Estimated by a model fitted to DFT

Fm-3m Au(100) on I4/mcm Ta2B(211)
functional: ML-r2SCAN+rVV10
work of separation: 3.61 J/m²

CdSnAs2(100) grown on CuGaO2(01-12)
functional: ML-r2SCAN+rVV10
work of separation: 0.55 J/m²

ThRh3(111) grown on NdS(100)
functional: ML-r2SCAN+rVV10
work of separation: 2.18 J/m²

Pd3S(001) grown on ε-GaSe(0001)
functional: ML-r2SCAN+rVV10
remark: this method failed a lab check: work of separation
work of separation: 0.86 J/m²

LaPb3(100) grown on Ba2ZnSb2(010)
functional: ML-r2SCAN+rVV10
remark: this method failed a lab check: work of separation
work of separation: 0.98 J/m²

Ti2AlC(0001) grown on BaCl2(001)
functional: ML-r2SCAN+rVV10
remark: this method failed a lab check: work of separation
work of separation: 0.96 J/m²

SrSb2O6(11-20) grown on Ge4As2Te7(0001)
functional: ML-r2SCAN+rVV10
work of separation: 0.42 J/m²

Ta3B2(110) grown on Nb21S8(100)
functional: ML-r2SCAN+rVV10
work of separation: 4.41 J/m²

NiSb2(110) grown on NaTmS2(10-14)
functional: ML-r2SCAN+rVV10
remark: this method failed a lab check: work of separation
work of separation: 1.07 J/m²

P4/mcc NbTe4(111) on P63/m PrBr3(10-10)
functional: ML-r2SCAN+rVV10
remark: this method failed a lab check: work of separation
work of separation: 0.24 J/m²

I-42d ZnSnSb2(110) on F-43m BN(110)
functional: ML-r2SCAN+rVV10
work of separation: 0.32 J/m²

Bi2GeO5(100) grown on TiO2(112) [I4_1/amd]
functional: ML-r2SCAN+rVV10
work of separation: 1.31 J/m²

TiSi(210) grown on MgTi2O5(110)
functional: ML-r2SCAN+rVV10
remark: this method failed a lab check: work of separation
work of separation: 1.32 J/m²

PbF2(111) grown on ThS2(001)
functional: ML-r2SCAN+rVV10
work of separation: 1.11 J/m²

V(110) on Y2Si2O7(110) (thortveitite structure)
functional: ML-r2SCAN+rVV10
remark: this method failed a lab check: a work of adhesion's change between two substrates
work of separation: 1.64 J/m²

SrHg(111) grown on B6O(0001)
functional: ML-r2SCAN+rVV10
remark: this method failed a lab check: work of separation
work of separation: 2.95 J/m²